These calculated values have been blurred a little, so none is exact

crystal, space group, system, functional, remark, result
baddeleyite-type HfO2, -, In on Hf's site next to Nb on Hf's site, approximate HSE06, -, binding energy in the neutral charge state 3.52 eV
fcc Pt, -, Ag_Pt bound to a nearest-neighbour Pt vacancy, approximate r2SCAN, -, migration barrier (in all three dimensions) 1.5 eV
silicon, -, Al on Si's site next to a vacancy of Si, approximate HSE06, -, energy gain upon Al_Si(-1) + v_Si(0) → Al_Si–v_Si(-1) 1.45 eV
SiO2, -, "interstitially diffusing Ga, q = +3, α-quartz", approximate r2SCAN, -, kinetic barrier to long-range diffusion (along [0 0 1]) 0.02 eV
zinc-blende ZnS, F-43m, nearest-neighbour pair of an empty S lattice site and one Ag atom in place of a host Zn atom, approximate HSE06, -, ε(+1/-1) above the valence band maximum 1.55 eV
diamond (C), -, 1NN complex of the H interstitial with interstitial C, approximate HSE06, -, binding energy (positive if they attract) (Fermi level at mid-gap) 4.3 eV
"hafnon, HfSiO4", -, complex of La substituting for Hf and substitutional La on the Hf sublattice, approximate HSE06, -, charge-conserving binding energy for La_Hf(0) + La_Hf(+1) → La_Hf–La_Hf(+1) -0.31 eV
α-Al2O3, -, F in place of one O atom paired with substitutional N on the O sublattice, approximate HSE06, -, position of the +1/0 level above the VBM 2.09 eV
wurtzite GaN, P63mc, As_N substitutional defect next to substitutional As on the N site, approximate HSE06, -, ε(+1/0) − E_V 1.1 eV
4H-SiC, -, As on Si's site next to Cl on C's site, approximate HSE06, -, transition level for +2/+1 relative to the VBM 2.38 eV
"zircon, ZrSiO4", -, single H interstitial as a nearest neighbour of a vacant O site, approximate HSE06, -, association energy for v_O(+2) + H_i(+1) → v_O–H_i(+3) -0.14 eV
BN, -, "+1 state of F_i, zinc-blende", approximate HSE06, "r2SCAN's barrier changed by +0.38 eV from the smaller supercell to the larger, so it may not be converged in the cell's size", kinetic barrier to long-range diffusion (in all three dimensions) 2 eV
cubic Y2O3, Ia-3, one Ge atom in place of a host Y atom and the V_Y defect on neighbouring sites, approximate HSE06, the host may rearrange around Ge_Y–v_Y(+1), energy released by the reaction Ge_Y(+1) + v_Y(0) → Ge_Y–v_Y(+1) 1.04 eV
CaF2, Fm-3m, complex of a calcium vacancy and a hydrogen atom at an interstitial site, approximate HSE06, the host may rearrange around v_Ca–H_i(+1), position of the +1/0 level above the VBM 1.08 eV
monoclinic ZrO2, P21/c, substitutional Y on the Zr site paired with Nb on the Zr sublattice at nearest-neighbour distance, approximate HSE06, -, stabilization energy of the pair in Nb_Zr(+1) + Y_Zr(0) → Nb_Zr–Y_Zr(+1) 0.22 eV
HfZrO4, Pc, "C on O's site next to La on Zr's site, an ordered alloy", approximate HSE06, -, stabilization energy of the pair in C_O(0) + La_Zr(-1) → C_O–La_Zr(-1) 0.56 eV
zinc-blende GaAs, -, interstitial Li and Ga at a site normally held by As on neighbouring sites, approximate HSE06, -, binding energy (positive if they attract) (Ga_As(0) + Li_i(+1) → Ga_As–Li_i(+1)) 0.58 eV
wurtzite AlN, -, Zn substituting for Al beside a Hf_Al substitution, approximate HSE06, -, equilibrium binding energy at the valence band's top 0.32 eV
bixbyite Sc2O3, -, Mg_Sc substitution next to a nitrogen atom occupying an oxygen site, approximate HSE06, -, 0/-1 ionization level above the VBM 1.39 eV
zinc-blende InP, F-43m, Sn on In's site next to a vacancy of P, approximate HSE06, -, complex binding energy for total charge 0 0.49 eV
La2O3, P-3m1, "Au migration by the interstitial mechanism, hexagonal, charge +1", approximate HSE06, -, hopping barrier for long-range diffusion (within the (0 0 1) plane) 0.35 eV
beta-Ga2O3, -, complex of carbon in place of one oxygen atom and a Zr_Ga substitution, approximate HSE06, C_O–Zr_Ga(+4) has rearranged away from the named sites; C_O–Zr_Ga(+4) may not be converged, binding energy (positive if they attract) (C_O(+3) + Zr_Ga(+1) → C_O–Zr_Ga(+4)) -0.99 eV
LaAlO3, R-3c, "Sn atom at an interstitial site, q = +4, rhombohedral", approximate r2SCAN, "In r2SCAN a form with the displaced host atom further from the guest, or the host further rearranged, lies up to 0.5 eV below the lowest compact form", migration barrier (in all three dimensions) 2.42 eV
rutile SnO2, -, N_O-Zn_Sn complex, approximate HSE06, -, binding energy (positive if they attract) (Fermi level at mid-gap) 3.35 eV
rutile GeO2, -, first-neighbour pair formed by the Ge monovacancy and the F-on-O substitution, approximate HSE06, the host may rearrange around F_O–v_Ge(0); F_O–v_Ge can rearrange into a lower defect, 0/-2 charge-state transition energy above the VBM 1.71 eV
TaC, -, "Re_Ta with a neighbouring V_Ta, rock-salt", approximate r2SCAN, "The lowest form has the vacancy as far from the guest as the definition allows, so they may repel, and be kept together only by the definition", migration barrier (in all three dimensions) 4.8 eV
TiO2, P42/mnm, "-3 state of Ta_Ti + V_Ti complex, rutile", approximate r2SCAN, -, migration energy (along [0 0 1]) 1.69 eV